Calculated results with some random noise added

With approximate HSE06, we obtain for a nearest-neighbor pair of a Hf atom occupying a Ga site and a Hf_Ga substitution in beta-Ga2O3 in C2/m a pair binding energy (Hf_Ga(+1) + Hf_Ga(+1) → Hf_Ga–Hf_Ga(+2)) of 0.15 eV.

Calculations on the nearest-neighbour pair of Na occupying one Zn site and Na substituting for Zn in zinc-blende ZnS in F-43m with approximate HSE06 yield a neutral complex dissociation energy of 1.68 eV.

With approximate HSE06, we obtain for a single F interstitial and La occupying one Zr site on neighbouring sites in monoclinic ZrO2 (remark: F_i can rearrange into a lower defect) an association energy for La_Zr(-1) + F_i(-1) → La_Zr–F_i(-2) of 0.71 eV.

With approximate HSE06, we obtain for Br migration by the interstitial mechanism in TiO2 in P42/mnm (rutile, charge -1) (remark: In r2SCAN another form that isn't compact lies up to 0.2 eV below the one that the barrier counts from; The lowest form's or the saddle's largest moves, in the smaller cell and then in HSE06, add up to over 0.8 Å, so HSE06's value is less sure) an activation energy for migration (in all three dimensions) of 1.59 eV.

Calculations on P on Si's site next to P on Si's site in sinoite (Si2N2O) with approximate HSE06 yield a binding energy at E_F = mid-gap of -0.6 eV.

With approximate HSE06, we obtain for interstitially diffusing Ti carrying total charge +4 in LaAlO3 in R-3c (rhombohedral) (remark: In r2SCAN a form with the displaced host atom further from the guest, or the host further rearranged, lies up to 0.3 eV below the lowest compact form) an activation energy for migration (in all three dimensions) of 2.58 eV.

Calculations on In migration by the vacancy mechanism in Al in Fm-3m (fcc, on Al's site, paired with a vacancy of Al) with approximate r2SCAN yield a migration enthalpy (in all three dimensions) of 1.34 eV.

Calculations on carbon on the sulfur site paired with a vacant molybdenum site in 2H-MoS2 with approximate HSE06 (remark: C_S–v_Mo can rearrange into a lower defect) yield a binding energy (positive if they attract) (C_S(0) + v_Mo(-1) → C_S–v_Mo(-1)) of 2.59 eV.